Estimates, from a fitted model

Columns: ML-estimated band gap [electron-volts]; ML-estimated modulus of rigidity [GPa]
Ag2Zn3Se4: 1.77 20.2
Na2Te3Cd2: 1.86 10.5
K4Zr3Se12O3: 1.89 13.5
Lu0.95Er0.05VO4: 3.76 55
K4HgCr0.32Mo3.68HO0.5: 1.23 15.2
ScRh0.1Al0.9F6 (R-3): 5.55 40.3
H6ZrI6O20: 3.95 16.0
CuNa0.8S: 1.76 23.9
LaBi0.39Sc0.61TeSeO: 0.62 28.0
AgSb3Se5: 0.96 12.9
CrNa(AsS3)2: 1.44 14.5
V2PdS6: 0.56 24.8
Na2Nb4S4O19: 3.46 27.8
HSc(SO4)2: 6.51 22.7
Ge0.8Si0.2Sn: 0.42 32.9
LiGaSiSe4: 3.08 18.3
In0.77Ga0.3As0.23P0.7: 1.41 35.9
Na6CdSe4 (P6_3mc): 2.63 13.6
TeMn0.9Co0.1: 1.44 18.8
Bi0.46Sb1.54Se2.82S0.18: 1.00 15.4
ZnIn2Te3Se (I-42m): 1.46 17.7
Ga0.1In0.9Ag1.75Sb5.75Se11: 0.97 14.2
BiOCl0.45Br0.55: 2.87 26.0
Cs1.99K0.01AgErBr6: 4.12 9.4